Machine-learning estimates, not calculations

monoclinic HfO2 [P21/c], interstitial K next to one Ba atom in place of a host Hf atom
functional: estimated HSE06
remark: shallow levels aren't counted
thermodynamic +1/-1 level above the valence band: 1.39 eV

InGaZnO4 [P2/m], Sb on Ga's site next to Sn on Zn's site, an ordered alloy
functional: ML-predicted HSE06
remark: shallow levels aren't counted
transition level above valence band (+4/+3): 2.43 eV

c-Si, B on Si's site next to Mg on Si's site
functional: ML-HSE06
remark: shallow levels aren't counted
transition level above valence band (0/-1): 0.37 eV

α-quartz SiO2, Sn on the Si site next to a missing O atom
functional: ML-estimated HSE06
remark: shallow levels aren't counted
location of ε(0/-1) above the valence band edge: 6.23 eV

α-Al2O3, Sc substituting for Al next to an extra, interstitial Cu atom
functional: ML-HSE06
remark: shallow levels aren't counted
transition level above valence band (+3/+2): 0.82 eV

sphalerite ZnTe, Ag on Zn's site next to C on Te's site
functional: ML-estimated HSE06
remark: shallow levels aren't counted
position of the -2/-3 level above the VBM: 1.13 eV

monoclinic ZrO2, Ag_Zr substitutional defect as a nearest neighbour of substitutional Y on the Zr site
functional: estimated HSE06
remark: shallow levels aren't counted
-3/-4 charge-state transition energy above the VBM: 2.15 eV

germanium, complex of N substituting for Ge and a Sr atom occupying a Ge site
functional: ML-HSE06
remark: shallow levels aren't counted
transition level above valence band (0/-1): 0.26 eV

bixbyite In2O3, nearest-neighbour pair of interstitial Li and an extra Ni atom between lattice sites
functional: estimated HSE06
remark: shallow levels aren't counted
transition level above valence band (+3/+2): 1.76 eV

rutile GeO2 [P42/mnm], nearest-neighbour configuration of a vacancy left by a missing O atom and the Cr_i defect
functional: ML-predicted HSE06
remark: shallow levels aren't counted
transition level above valence band (+4/+3): 1.37 eV

4H-SiC, tellurium on the carbon site beside a Si_C substitution
functional: ML-HSE06
remark: shallow levels aren't counted
transition level above valence band (+2/0): 2.37 eV

zircon-type HfSiO4, As substituting for Hf next to substitutional K on the Hf sublattice
functional: ML-HSE06
remark: shallow levels aren't counted
ε(-2/-4) − E_V: 4.62 eV

rutile SnO2, Mo substituting for Sn beside an Al_Sn substitution
functional: surrogate HSE06
remark: shallow levels aren't counted
thermodynamic +1/0 level above the valence band: 2.5 eV

CaF2 [Fm-3m], vacant Ca site paired with substitutional B on the Ca site at nearest-neighbour distance
functional: ML-predicted HSE06
remark: shallow levels aren't counted
transition level for +2/+1 relative to the VBM: 0.8 eV

bulk 2H-WS2, La_W substitution next to a Ta atom occupying a W site
functional: estimated HSE06
remark: shallow levels aren't counted
ε(0/-1) referenced to the valence band edge: 0.53 eV

zinc-blende GaAs, As on Ga's site next to interstitial Cl
functional: ML-estimated HSE06
remark: shallow levels aren't counted
transition level above valence band (0/-1): 0.94 eV